ML estimates for known or invented materials

When Al$_{4}$C$_{4}$Hf (P-3m1, trigonal) is calculated with ML-r²SCAN, quasi-harmonic to first order, the mean linear thermal expansion at 300 K by r2SCAN is 6 10⁻⁶/K.